AgSn4Po8 (space group R-3m, #166)
functional: ML-r2SCAN+rVV10
interband ε2 (3 eV): 15.9

AgMn2 (space group P4/nmm)
functional: ML-r2SCAN meta-GGA
interband ε2 (3 eV): 11.5

ScVZn2Cu2Ag9 (space group P1)
functional: ML-r2SCAN meta-GGA
interband ε2 (3 eV): 9.7

calcium diantimonide (space group Ccce, #68)
functional: ML-r2SCAN meta-GGA
interband ε2 (3 eV): 11.8

palladium diarsenide (space group Pa-3, #205)
functional: ML-r2SCAN meta-GGA
interband ε2 (3 eV): 23.5

CaLa2Y6 (space group P-1, #2)
functional: ML-r2SCAN meta-GGA
interband ε2 (3 eV): 8.2

La3Ir2MnSn3 (space group P-62m, #189)
functional: ML-r2SCAN meta-GGA
interband ε2 (3 eV): 15.6

Th3Ni7P4 (space group C2/m, #12)
functional: ML-r2SCAN meta-GGA
interband ε2 (3 eV): 14.1

Sr4Zn3Sc (space group Pmm2)
functional: ML-r2SCAN meta-GGA
interband ε2 (3 eV): 4.68

Nd2CuRhO6 (space group P2_1/c, #14)
functional: ML-r2SCAN meta-GGA
interband ε2 (3 eV): 3.14

Ba2PtAu (space group P2_1/m, #11)
functional: ML-r2SCAN meta-GGA
interband ε2 (3 eV): 9.9

Hf3Cu4Ge4 (space group Immm, #71)
functional: ML-r2SCAN meta-GGA
interband ε2 (3 eV): 17.9

Ba2La3MnAl10In (space group P-6m2, #187)
functional: ML-r2SCAN meta-GGA
interband ε2 (3 eV): 15.3

Sc3Ga (space group P4mm, #99)
functional: ML-r2SCAN meta-GGA
interband ε2 (3 eV): 11.1

SrPdAg2Al (space group Imm2, #44)
functional: ML-r2SCAN meta-GGA
interband ε2 (3 eV): 4.50

Mg3Sc12AlAu3 (space group P-6m2, #187)
functional: ML-r2SCAN meta-GGA
interband ε2 (3 eV): 8.6

Ce2IrN2 (space group I4/mmm, #139)
functional: ML-r2SCAN meta-GGA
interband ε2 (3 eV): 11.4

Sc2MgPd (space group P4/mmm, #123)
functional: ML-r2SCAN meta-GGA
interband ε2 (3 eV): 6.37

Ru3RhGa4 (space group Pmmm)
functional: ML-r2SCAN meta-GGA
interband ε2 (3 eV): 12.6

Nb5V4Al (space group C2, #5)
functional: ML-r2SCAN meta-GGA
interband ε2 (3 eV): 20.0

Ti3AuGa2 (space group P4/mmm, #123)
functional: ML-r2SCAN meta-GGA
interband ε2 (3 eV): 13.5

BeRhGe (space group Pnma, #62)
functional: ML-r2SCAN meta-GGA
interband ε2 (3 eV): 13.2

V3Co (space group P2/m)
functional: ML-r2SCAN meta-GGA
interband ε2 (3 eV): 24.1

Rh6Zn2Sn3B2 (space group P-62m, #189)
functional: ML-r2SCAN meta-GGA
interband ε2 (3 eV): 12.1